# Neural-network predictions

| compound | symmetry | case | method | remark | result |
|---|---|---|---|---|---|
| C10H8CdCl2N2 | Pban, No. 50 | - | ML-HSE06 | - | estimated band gap 3.7 eV |
| hafnium diboride–aluminum arsenide (001) interface | - | - | ML-r2SCAN | - | interface energy 2.0 J/m² |
| Ag4VWO8 | F-43m, No. 216 | (331) slab | an ML model of the study of adsorption in HSE06 (starting from r2SCAN's structures) | - | adsorption energy of CO by HSE06 -0.7 eV |
| ordered K0.5Li0.5NO3 | C2, No. 5 | - | ML-r2SCAN | - | hole mass 11 m_e |
| CaCuN | P42/mmc, No. 131 | (201) slab | ML-r2SCAN+rVV10 | - | work function 3.2 eV |
| Mn3Se2S | Cmcm, No. 63 | - | ML-r2SCAN+rVV10 | - | shear modulus 32 GPa |
| LaCeCd2As2O2 | C2/c, No. 15 | (100) slab, from the bulk band edges | ML-HSE06 | - | ionization potential 3.7 eV |
| crystalline W3Hf on amorphous Al2O3 | - | - | ML-r2SCAN | a learned potential made the glass; this method failed a lab check | effective work function 4.0 eV |
| Ag3AsS4 | Pmn21, No. 31 | fluorine atom occupying a sulfur lattice site (F(S)) | an ML model of the study of a defect (r2SCAN, against HSE06's band edges) | further charges may be stable | defect's formation energy in mid-gap, under the growth that favours it 0.9 eV |
| LiGeBO4 | I-4, No. 82 | (100) slab | ML-r2SCAN | - | ionization potential 7.8 eV |
| La2GdO4 | P-3m1, No. 164 | (0001) slab | ML-r2SCAN | - | surface energy 0.6 J/m2 |
| ordered TaOs2Sn0.5Ge0.5 | P4/mmm, No. 123 | (112) slab | ML-r2SCAN | - | surface energy 1.7 J/m2 |
| In0.75Ga0.25As0.8125P0.1875/Al0.1875Ga0.8125Sb on InP(110) | - | - | ML-HSE06 with spin–orbit coupling | this method failed a lab check | electron barrier from the first layer into the second 0.7 eV |
| Sb(0001) on Al2O3(0001) (corundum structure) | - | - | ML-r2SCAN+rVV10 with HSE06 band edges | - | electron barrier 5.5 eV |
| SiC glass (atomic ratio Si:C = 45:55, ρ = 2.376 g/cm³) | - | - | ML-r2SCAN+rVV10 | a learned potential made the glass | formation energy 0.4 eV/atom |
| amorphous Ti84Ge16 oxide | - | - | ML-r2SCAN | a learned potential made the glass | static dielectric constant 24 |
| amorphous Ti40Al31C29 oxide | - | - | ML-r2SCAN with HSE06's shift | a learned potential made the glass; this method failed a lab check | estimated Tauc gap 4.2 eV |
| Cs2CdZn4As4 | Cmcm | temperature: 300 | ML-r2SCAN | - | mean lattice thermal conductivity with one isotope of each element at 300 K by the Boltzmann equation in r2SCAN 1.2 W/(m K) |
| AuSbO4 | C2/c, No. 15 | - | ML-HSE06 | - | electronic permittivity 4.0 |
| gold(I) bromide (001)/lanthanum fluorosulfide (001) stack | - | - | ML-r2SCAN+rVV10 with HSE06 band edges | - | valence offset (film less substrate) 1.0 eV |
| monolayer HfSe2 on Ti2CCl2 | - | - | ML-r2SCAN+rVV10 | - | unrelaxed work of separation 0.2 J/m² |
| BaIrSn3 | I4mm, No. 107 | - | ML-r2SCAN | - | plasma frequency 3.7 eV |
| Sr-La-Zr-O-N glass (cation ratio Sr:La:Zr = 56:37:7, N/(N+O) = 0.34) | - | - | ML-r2SCAN+rVV10 | a learned potential made the glass | Young's modulus 56 GPa |
| bilayer Lu2SSe2 | - | - | ML-r2SCAN+rVV10 | this method failed a lab check | work of separation 0.29 J/m² |